Estimated by a model fitted to DFT

fcc Pt(110) with a cubic MgPd(110) overlayer by estimated r²SCAN+rVV10 -> interfacial work of separation 3.59 J m⁻²
I4/mmm Pt2Si(101) on P21/m TiS3(001) by estimated r²SCAN+rVV10 (remark: this method failed a lab check: work of separation) -> interfacial work of separation 0.98 J m⁻²